Estimates, from a fitted model

# ML-estimated mean atomic volume [Å³]; ML-estimated Debye characteristic temperature [K]
ScZrO₂ 12.23, 562
Au₃EuGeHf₆Os 19.72, 212
Rb2In3AgSnSe8 30.5, 162
LaTePO₆ 14.05, 353
Sm₆ZnCO₁₂ 13.99, 376
triclinic Ta₂Cs₄AuF₁₆ [#2] 19.02, 149
Al2TeBr10 34.6, 119
PrPd₃Ru₂O₉ 11.46, 396
Ba₂LaBiO₆ 16.88, 321
KNa2GdF6 15.46, 329
SrAg₄P₂ 19.63, 218
PdMg₂ 18.45, 303
GeH₈C₄Br₂O₂ 12.59, 212
CaNiPb₂ 23.5, 181
Ta₂Mn₄Br₁₀O 26.3, 145
NbCu 14.93, 332
Fe₁.₀₉Tb₀.₉₁CuO₄ 11.33, 443
K₂AgCe₃O₃N₃ 16.57, 335
Er₄GaBiS₉ 21.8, 264
PdS₂Cl₂F₄ 19.35, 170
CrH₅C₆N₂ClO₄ 12.21, 302
Ba₃NaTeO₆ 16.43, 322
Nd₂Ca₂W₂CuS₁₂ 21.6, 271
CaBiSiO4F 12.87, 409
hexagonal Ca₁₀Ni₇B₃ [#193] 22.1, 287
Tm₅Ru₃C₈ 13.02, 422
GdScTe 26.7, 222
EuGa₂Ge₂ 22.2, 266
NaHo(CO3)2 11.59, 426
NiMn₂ 12.71, 411
K₀.₈Cs₀.₂MnSb 30.4, 194
orthorhombic KBa₃Tb₃Si₆O₂₀ [#40] 14.89, 409